Estimates from a network trained on simulations (not first-principles results).

Calculations on an amorphous SiO₂/HfO₂ gate stack with 75% Cs–25% Ti oxide dipole layer with ML-DFT (r2SCAN) (remark: a learned potential made the glass; this method failed a lab check; the HfO2 is largely crystalline) yield a ΔVt of -1.722 V.

Calculations on C₁₃H₁₅ClO (100) (No. 2) with ML-r2SCAN+rVV10 yield an ionization potential of 5.30 eV.

Calculations on Pt diffusion via vacancies in Fe₂IrPd₆Pt₃ (No. 221) (path: the easiest) with ML-r2SCAN on a learned potential's paths yield an Em of 1.92 eV.

Calculations on R3̄m Ti₅Al₂C₃ (0001) on Pbam Ca₂SnO₄ (010) with ML-r2SCAN+rVV10 with HSE06 band edges (remark: this method failed a lab check) yield a φBn of 0.56 eV.